# ML estimates for known or invented materials (not calculations)

tetragonal Ir2AuIn7 (space group P4mm) by ML-r2SCAN → minimum Drude plasma frequency over polarization directions 4.47 eV
monoclinic Sc11NiSn3Rh4 (space group C2/m) by ML-r2SCAN → minimum Drude plasma frequency over polarization directions 1.62 eV
hexagonal Ti4GaC2P (space group P-6m2) by ML-r2SCAN → minimum Drude plasma frequency over polarization directions 2.25 eV
GdPdO3 (space group R-3c) by ML-r2SCAN+U → minimum Drude plasma frequency over polarization directions 2.64 eV
trigonal Y12PuPd3Pt20 (space group P-3m1) by ML-r2SCAN → minimum Drude plasma frequency over polarization directions 2.27 eV
monoclinic TiRuTe (space group C2/m) by ML-r2SCAN → minimum Drude plasma frequency over polarization directions 1.55 eV
orthorhombic Mg2LiSe (space group Cmcm) by ML-r2SCAN → minimum Drude plasma frequency over polarization directions 1.93 eV
trigonal NaCa6LaSb3Pd (space group P-3m1) by ML-r2SCAN+rVV10 → minimum Drude plasma frequency over polarization directions 0.95 eV